Within an ML model of the study of adsorption in HSE06+D4 (starting from r2SCAN+rVV10's structures), Ga4Zn4Mg2Si3N12(120) surface (#31) is found to have an adsorption energy of H by HSE06+D4 of -0.83 eV. Within an ML model of the study of adsorption in HSE06+D4 (starting from r2SCAN's structures), W2Si(2-1-11) surface (#162) is found to have an adsorption energy of H by HSE06+D4 of -1.17 eV. Within ML-r²SCAN, Co4NbYB4(211) surface (#123) is found to have an adsorption energy of H by r2SCAN of -0.97 eV. Within ML-BEEF-vdW, on RPBE's structures, ScZnN(100) surface (#51) is found to have an adsorption energy of O by BEEF-vdW of -1.52 eV. Within ML-r²SCAN, Ga2Ge2O7(100) surface (#15) is found to have an adsorption energy of S by r2SCAN of 1.04 eV. Mo3Ti(112) surface (#71) was studied in an ML model of the study of adsorption in HSE06+D4 (starting from r2SCAN's structures), where its adsorption energy of H by HSE06+D4 equals -1.15 eV. Within an ML model of the study of adsorption in HSE06+D4 (starting from r2SCAN's structures), the (001) surface of Nd2Ge3Ga5 (P-4m2) is found to have an adsorption energy of S by HSE06+D4 of -1.11 eV. Within an ML model of the study of adsorption in HSE06+D4 (starting from r2SCAN's structures), MgThGa2O6(100) surface (#10) is found to have an adsorption energy of OH by HSE06+D4 of 2.13 eV.